Machine-learning estimates for materials that may not exist (not simulated directly):

When Sr7CdGa32O56 (C2) is calculated with ML-HSE06, the predicted E_gap is 4.1 eV. When the junction between In0.5625Al0.4375As0.9375Sb0.0625 and InxAl1−xAs (x = 0.6875), strained to CdTe (001) is calculated with ML-HSE06 + spin-orbit coupling (remark: this method failed a lab check), the conduction band offset of In0.6875Al0.3125As with respect to In0.5625Al0.4375As0.9375Sb0.0625 is -0.1 eV. When Y5Pd2Rh (F222) is calculated with ML-r²SCAN, the bare plasma frequency ωpl is 2.0 eV. We ran ML-r2SCAN+rVV10 on the (110) face of tin diselenide (SnSe2) (I-42d) and found that its E_vac − E_VBM is 6.0 eV. When Ca5 Pt2 Sb1 (I41/amd) is calculated with ML-r²SCAN, the bare plasma frequency ωpl is 2.0 eV. We ran ML-r²SCAN on a neutral Va(Tm) center in O5 Ti1 Tm2 (Pnma) (in the thulium-rich limit) and found that its formation energy is 14.5 eV. We ran ML-HSE06 + spin-orbit coupling on the junction between In0.4375Ga0.5625As0.625P0.375 and InxGa1−xAs (x = 0.0625), strained to GaAs (001) (remark: this method failed a lab check) and found that its valence band offset of In0.4375Ga0.5625As0.625P0.375 with respect to In0.0625Ga0.9375As is -0.1 eV. We ran ML-r2SCAN+rVV10 on bilayer LaCl2 (remark: this method failed a lab check) and found that its interfacial work of separation is 0.21 J m-2. We ran ML-HSE06 on an In(Fe) center in Al1 Fe1 Nb1 Os1 (F-43m) (remark: further charges may be stable) and found that its (0/−1) charge transition level above the VBM is 0.3 eV. We ran ML-r²SCAN on Mg2Au on Si(111) and found that its areal energy density of the interface is 0.8 J m-2. When Ag6 Cu1 Pd2 (C2/m) is calculated with ML-r²SCAN, the bulk modulus K is 126 GPa. When Al1 F3 O4 Rb2 S1 (Pbcn) is calculated with ML-r²SCAN, the E_f is -2.7 eV per atom.